Surrogate-model predictions for materials that may not exist (not first-principles results):

With ML-r2SCAN+rVV10, we obtain for C₃₀H₂₆F₈S₂ (010) [P1̄] (from the bulk band edges) an ionization potential of 5.0 eV.
With ML-r2SCAN, we obtain for BaNb₂O₃(PO₄)₂ (0001) [R3̄m] (from the bulk band edges) an ionization potential of 5.3 eV.